Output of a DFT surrogate for materials that may not exist (not calculations)

Ag2TeO3 [P21/c], Bi on Te's site
functional: ML-DD-RSH-CAM
remark: further charges may be stable
(0/1−) defect level above the top of the valence band: 1.2 eV

lithium iron nitride [P2<sub>1</sub>/c], N monovacancy
functional: ML-r2SCAN with HSE06 band edges
remark: further charges may be stable
(0/1−) defect level above the top of the valence band: 2.6 eV

Au<sub>4</sub>KS<sub>4</sub>V [P2<sub>1</sub>], Au monovacancy
functional: ML-r2SCAN with HSE06 band edges
remark: further charges may be stable
(0/1−) defect level above the top of the valence band: 0.2 eV

silver zinc tin sulfide [I-42m], Fe on the Sn site
functional: ML-HSE06
remark: further charges may be stable
(0/1−) defect level above the top of the valence band: 0.3 eV

ZnZrGeO5 [P-1], N on O's site
functional: ML-r2SCAN with HSE06 band edges
remark: further charges may be stable
(0/1−) defect level above the top of the valence band: 2.1 eV

SrNiF6 [R-3m], Ca on Sr's site
functional: ML-r2SCAN with HSE06 band edges
remark: further charges may be stable
(0/1−) defect level above the top of the valence band: 3.8 eV

Ag<sub>2</sub>Te<sub>3</sub>Zr [C2/m], Ag monovacancy
functional: ML-HSE06
remark: further charges may be stable
(0/1−) defect level above the top of the valence band: 0.0 eV

magnesium selenide [F-43m], Cu on the Mg site
functional: ML-r2SCAN with HSE06 band edges
remark: further charges may be stable
(0/1−) defect level above the top of the valence band: 1.8 eV

LuNbO4 [C2/c], W on Nb's site
functional: ML-DD-RSH-CAM
remark: further charges may be stable
(0/1−) defect level above the top of the valence band: 5.1 eV

calcium sulfide [Fm-3m], Li on the Ca site
functional: ML-r2SCAN with HSE06 band edges
remark: further charges may be stable
(0/1−) defect level above the top of the valence band: 0.5 eV

NaLuSe2 [R-3m], Zn on Se's site
functional: ML-DD-RSH-CAM
remark: further charges may be stable
(0/1−) defect level above the top of the valence band: 2.9 eV

MnP<sub>5</sub>Si<sub>4</sub> [P1], O on the P site
functional: ML-r2SCAN with HSE06 band edges
remark: further charges may be stable
(0/1−) defect level above the top of the valence band: 1.1 eV